Values estimated by a neural network for materials that may not exist (not simulated directly)

When YHO in F-43m is calculated with ML-DFT (r2SCAN), the effective mass of electrons is 0.79 m_0. When the MgV2O6(001)/WS2(0001) heterojunction is calculated with ML-r2SCAN+rVV10 with HSE06 band edges, the valence band offset ΔEv (positive if lower in the substrate) is -2.53 eV. When Cu2SnTe3(010) on top of AlGaAs2(100) [zincblende (110)] is calculated with ML-r2SCAN+rVV10 with HSE06 band edges (remark: this method failed a lab check), the ΦBn is 1.08 eV. We ran ML-DFT (r2SCAN) on Sr2ZrTiO6 in I4/m and found that its estimated electronic band gap is 3.09 eV.